Surrogate-model predictions

crystal  space group  system  theory  remark  result
theta-Al2O3  -  1NN complex of Mg occupying one Al site with the Co_i defect  ML-predicted HSE06  shallow levels aren't counted  ε(0/-1) referenced to the valence band edge 6.01 eV
alpha-quartz SiO2  P3221  1NN complex of the Ga_Si substitutional defect with C at an interstitial site  ML-predicted HSE06  -  binding energy of the pair in charge state -3 -1.09 eV
wurtzite BeO  -  B on Be's site next to B on Be's site  ML-HSE06  shallow levels aren't counted  transition level above valence band (-2/-3) 8.42 eV
beta-Si3N4  -  Fe_Si-Sc_Si complex  estimated HSE06  -  complex binding energy, Fe_Si(0) + Sc_Si(-1) → Fe_Si–Sc_Si(-1) 0.31 eV
2H-tungsten diselenide  P63/mmc, no. 194  pair made of interstitial N and interstitial vanadium  surrogate HSE06  shallow levels aren't counted  transition level above valence band (+1/0) 1.04 eV
tetragonal ZrO₂  P4₂/nmc  interstitial vanadium diffusion, +5 charge state  ML-estimated HSE06  -  migration barrier 2.5 eV
HfO2  Pca21  complex of Cu substituting for Hf and a Ti atom occupying a Hf site  ML-HSE06  shallow levels aren't counted  distance of the +2/+1 level below the conduction band 5.64 eV
2H-MoS2  P63/mmc  substitutional Na on the Mo sublattice next to an extra, interstitial K atom  ML-predicted HSE06  shallow levels aren't counted  0/-1 level below the conduction band minimum 1.05 eV
wurtzite AlN  P63mc  N monovacancy paired with interstitial Mn at nearest-neighbour distance  surrogate HSE06  -  binding energy when E_F lies at the conduction band's bottom 2.72 eV
hexagonal GeO2  -  Ag_Ge-Ti_Ge pair  ML-predicted HSE06  shallow levels aren't counted  charge transition level (+2/+1) below the conduction band minimum 5.32 eV
zircon, ZrSiO4  -  nearest-neighbor pair of Be in place of one Zr atom and Al substituting for Si  ML-estimated HSE06  shallow levels aren't counted  ε(+2/+1) above the valence band maximum 0.01 eV
CaF2  Fm-3m  H at an interstitial site in the first coordination shell of a single Co interstitial  ML-predicted HSE06  -  binding energy (positive if they attract) (Co_i(+1) + H_i(-1) → Co_i–H_i(0)) 1.18 eV
beta-Ga2O3  C2/m  first-neighbour pair formed by a single La atom replacing Ga and the Mo-on-Ga substitution  ML-estimated HSE06  shallow levels aren't counted  E(+2/+1) − E_VBM 2.04 eV
Au  Fm-3m  vacancy-assisted Ge on Au sites (with V_Au), fcc  surrogate r2SCAN  -  migration barrier 0.29 eV
wurtzite GaN  -  K-on-Ga substitution adjacent to substitutional O on the N site  estimated HSE06  shallow levels aren't counted  transition level above valence band (0/-1) 0.95 eV
hafnon, HfSiO4  -  nearest-neighbor pair of In substituting for Hf and C replacing a Si atom  surrogate HSE06  -  binding energy (positive if they attract) (C_Si(+1) + In_Hf(-1) → C_Si–In_Hf(0)) 0.68 eV
litharge-type SnO  -  O vacancy next to interstitial Cr  estimated HSE06  -  binding energy (positive if they attract) (Fermi level at mid-gap) 1 eV
GaP  -  Ta atom at an interstitial site with charge +4, zinc-blende  ML-estimated HSE06  -  diffusion barrier 2.08 eV
bixbyite Y2O3  -  extra, interstitial carbon atom beside sulfur substituting for oxygen  ML-estimated HSE06  -  binding energy (attraction positive) for S_O(0) + C_i(+2) → S_O–C_i(+2) 0.95 eV
bixbyite In2O3  Ia-3  complex of Si occupying one In site and C at an interstitial site at nearest-neighbour separation  ML-predicted HSE06  -  complex binding energy, Si_In(+1) + C_i(+2) → Si_In–C_i(+3) 1.27 eV
rock-salt MgO  -  nearest-neighbour pair of one As atom in place of a host O atom and the Ga-on-Mg substitution  estimated HSE06  -  binding energy in the neutral charge state 4.21 eV
AlAs  F-43m  +2 state of interstitial Co atoms, zinc-blende  ML-predicted HSE06  -  energy barrier for diffusion (excluding formation) 0.71 eV
diamond cubic Si  -  Cu_i-H_i complex  estimated HSE06  -  defect-pair binding energy for Cu_i(+1) + H_i(-1) → Cu_i–H_i(0) 1.29 eV
HfZrO4  Pc  one Y atom in place of a host Hf atom directly beside a single Sc atom replacing Zr, an ordered alloy  ML-estimated HSE06  -  neutral binding energy 0.85 eV
SiGe, ordered as zinc blende (the real alloy is random)  -  H interstitial beside substitutional C on the Ge sublattice  ML-HSE06  -  energy gain upon C_Ge(0) + H_i(+1) → C_Ge–H_i(+1) 0.83 eV
cubic diamond (C)  -  single C interstitial adjacent to the Cr interstitial  ML-HSE06  shallow levels aren't counted  +2/+1 ionization level above the VBM 0.77 eV
SrTiO3  I4/mcm  interstitial molybdenum diffusion, tetragonal, charge +3  ML-estimated HSE06  -  migration barrier 2.07 eV
InGaZnO4  P2/m  first-neighbour pair formed by Lu occupying one Zn site and one Te atom in place of a host O atom, an ordered alloy  ML-estimated HSE06  -  binding energy of the neutral pair 0.1 eV
anatase TiO2  I41/amd  interstitial Co next to interstitial vanadium (V, which isn't a vacancy)  surrogate HSE  -  complex binding energy ((Co<sub>i</sub>-vanadium<sub>i</sub>)<sup>0</sup> formed from Co<sub>i</sub><sup>+</sup> + vanadium<sub>i</sub><sup>0</sup> + e⁻, positive = bound) 0.22 eV
Cu2O  Pn-3m  interstitially diffusing Mn with charge 0, cuprite  estimated HSE06  -  migration barrier 0.51 eV
A-type La2O3  -  Ti on the La sublattice with the Ca-on-La substitution as its nearest neighbour  estimated HSE06  shallow levels aren't counted  transition level above valence band (0/-1) 3.99 eV
4H-SiC  -  Cl occupying one C site and Ti occupying one Si site side by side  estimated HSE06  -  binding energy for Cl_C(+2) + Ti_Si(0) → Cl_C–Ti_Si(+2) 1.46 eV